{"compound": "Ca2Bi2O5", "space_group": "P-1", "system": "(010) surface, from the bulk band edges", "method": "ML-r²SCAN", "ionization energy [eV]": 4.90}
{"compound": "CaHf4(AsO4)6", "space_group": "R-3", "system": "(10-11) surface, from the bulk band edges", "method": "ML-HSE", "ionization energy [eV]": 9.17}
{"compound": "Y6PdI10", "space_group": "P-1", "system": "(001) surface, from the bulk band edges", "method": "ML-r2SCAN+rVV10", "ionization energy [eV]": 4.05}
{"compound": "CoMnO3", "space_group": "R-3", "system": "(0001) slab, from the bulk band edges", "method": "ML-HSE", "ionization energy [eV]": 5.79}
{"compound": "Si2ON2", "space_group": "Cmc21", "system": "(110) surface, from the bulk band edges", "method": "ML-r²SCAN", "ionization energy [eV]": 7.13}
{"compound": "K2BaCr2O8", "space_group": "R-3m", "system": "(01-15) slab, from the bulk band edges", "method": "ML-HSE", "ionization energy [eV]": 7.97}
{"compound": "Na3TcO5", "space_group": "P3_121", "system": "(02-21) slab, from the bulk band edges", "method": "ML-HSE", "ionization energy [eV]": 6.38}
{"compound": "RbSnF3", "space_group": "Pnma", "system": "(0 0 1) slab, from the bulk band edges", "method": "ML-HSE", "ionization energy [eV]": 6.10}